Estimates, from a fitted model

# ML-estimated thermal conductivity [W/(m K)]; ML-estimated Debye temperature [K]
Na4As6Sb9O39 is 5.5 390
ferrous chromate is 5.3 472
In₀.₆₆B₀.₃₄N is 14.2 490
BiCl₂HgS (Cmcm) is 0.501 151
manganese germanium diarsenide is 6.8 268
Ti0.67Y0.33O1.9 is 2.92 583
Tm₀.₉₆La₀.₀₄NiSb is 2.95 323
P₀.₉₃Sb₀.₀₇ is 6.5 311
TbGdO3 (Pnma) is 2.15 405
Tb₂GeTeO₄ is 2.18 324
Zn₀.₇₄Mg₀.₂₆Se is 4.98 267
Ag₃NbS₃.₈₂Se₀.₁₈ is 0.80 181
Tl₃NbS₃.₇Se₀.₃ (P4̄3m) is 0.390 133
InZn3AgS5 is 1.63 275
VSe₁.₅S₀.₅ is 2.63 227
K₃SeBr₆Cl is 0.474 146